# Machine-learning estimates for known or invented materials (not simulated directly)

Pr2Li2S3 (Cmcm, no. 63) was studied in ML-DFT (r2SCAN), where its density ρ equals 4.5 g cm⁻³.
LiTlSrF6 (P42nm) was studied in ML-r2SCAN shifted to the HSE06 gap, where its refractive index for 589 nm light polarised normal to the c axis equals 1.5.